Task: estimate the ML-r2SCAN result for KCa$_{35}$Mn$_7$P$_{31}$ in Pna2$_1$.
Answer: shear modulus 31.0 GPa